Fm-3m PbTe(110) on Pmc21 InGaN2(110) [wurtzite (10-10)] | ML-r²SCAN+rVV10 with HSE06 band edges | VBO (film relative to the substrate): 1.21 eV
I4/mmm SrO2 (001) with a F-43m TiPtGe (110) overlayer | ML-r²SCAN+rVV10 with HSE06 band edges | VBO (film relative to the substrate): 1.64 eV
F-43m GaAs (100) with a P4/nmm SnO (001) overlayer | ML-r²SCAN+rVV10 with HSE06 band edges | VBO (film relative to the substrate): -0.12 eV
Fm-3m Rb2SnCl6 (110) with a F-43m CdTe (110) overlayer | ML-r²SCAN+rVV10 with HSE06 band edges | VBO (film relative to the substrate): 2.94 eV
Pca21 ZrO2 (100) with a Pmc21 AlInN2 (110) [wurtzite (10-10)] overlayer | ML-r²SCAN+rVV10 with HSE06 band edges | VBO (film relative to the substrate): 1.78 eV
P-31m Li2ZrF6 (10-11) with a R-3m KLaO2 (0001) overlayer | ML-r²SCAN+rVV10 with HSE06 band edges | VBO (film relative to the substrate): 6.96 eV
I4/mmm Ba2ZrO4(001) on I-42d CuAlSe2(101) | ML-r²SCAN+rVV10 with HSE06 band edges | VBO (film relative to the substrate): -0.72 eV
P3221 SiO2 (01-11) with a P-3m1 Cs2PtC2 (10-10) overlayer | ML-r²SCAN+rVV10 with HSE06 band edges | VBO (film relative to the substrate): 6.71 eV